README: all listed values are machine-learned estimates of what the stated method would give and should not be cited as calculations or measurements. Some random noise has been added.

Method: ML-HSE06; property: trapping energy (energy released when the neutral cluster binds one more neutral interstitial); structure: the complex formed when an extra Cr atom between lattice sites joins a vacancy whose nearest neighbours include four Si in germanium; value: 3.9 eV.
In this work, the interfacial segregation energy (energy at the preferred interface site, taking the semiconductor interior as zero) for Mg at a site normally held by Ge at the buried interface of CoSi2-covered Ge(001) (remark: an idealized interface) at the ML-r2SCAN level is about -1.9 eV.
For Zn(0001) deposited over B at an areal density of 6.1 nm^-2 on NbB(111) (CrB structure) (remark: not checked against measurements), the work of separation (relaxed, with the impurity staying on whichever surface gives the lower energy) expected from ML-r2SCAN is 2.0 J/m².
The entry for the first-neighbour pair formed by S substituting for O and Ru occupying one Zn site in ZnO records the ML-HSE06 neutral binding energy (referenced to the two isolated neutral defects, positive if pairing is favoured) as 0.50 eV.
Here the pair dissociation energy (energy needed to split the neutral pair into isolated neutral defects) for a pair of adjacent defects in SiGe, ordered as zinc blende (the real alloy is random) comprising one Sr atom in place of a host Si atom and an extra Hf atom between lattice sites is given by ML-HSE06 as 2.6 eV.
In the ML-r2SCAN description of ThO2(111) (fluorite structure) covered first with an amount of Al equivalent to 0.68 ML and then with Co(0001) (remark: not checked against measurements), the relaxed separation work is 0.9 J/m².
Checked the ML-r2SCAN dopant segregation energy for the Lu5Si3 (relaxed from COD 7222809)/Ge(001) heterointerface hosting vanadium at an interstitial site (remark: an idealized interface) and got about -2.92 eV.
Result for a single C interstitial at the boundary between Si(110) and a film of Ag (fcc) (remark: an idealized interface), ML-r2SCAN level, interfacial segregation energy: -1.52 eV.
Q: What is the ML-HSE06 neutral-pair binding energy (positive when the pair is more stable than its separate neutral parts) for vanadium substituting for Si paired with one Ag atom in an interstitial position at nearest-neighbour distance in SiO2? A: 1.2 eV.
The ML-HSE06 complex binding energy (sum of the two neutral formation energies minus that of the neutral pair) for the Pt interstitial adjacent to interstitial Zn in monoclinic ZrO2 is 0.0 eV.
If ML-r2SCAN+rVV10 is used for Au(111)/TiSi(001) (FeB structure) with B at a coverage of 1 ML between film and substrate (remark: this method has passed no lab check, and failed one on pairs that react), the resulting work of adhesion (energy per area to part the interface into relaxed surfaces, leaving the impurity where the energy is lower) is about 1.6 J/m².
For reference, the ML-HSE06 binding energy (drop in energy from two distant neutral defects to one neutral pair) for substitutional Ba next to an extra Ag atom between lattice sites in Si is about 2.61 eV.
The neutral-state binding energy obtained with ML-HSE06 for As at a site normally held by Si directly beside the O_Si substitutional defect in SiGe is 0.5 eV.
Density functional theory with ML-HSE06 puts the pair binding energy (energy of the isolated neutral defects minus that of the neutral pair) for a pair of adjacent defects in zinc-blende InP comprising one Nb atom in an interstitial position and Fe at a site normally held by In at about 2.01 eV.
In this work, the segregation energy per atom (most stable interface position minus a position inside the semiconductor) for a single Cl interstitial at the plane of contact between amorphous Al0.6Nd0.4O1.5 and Si(001) (remark: an idealized interface; a learned potential made the glass) at the ML-r2SCAN level is about -2.88 eV.
For a single Ta interstitial directly beside an extra Fe atom between lattice sites in germanium, ML-HSE06 gives the defect-pair binding energy (all species neutral, positive for attraction) as 1.97 eV.
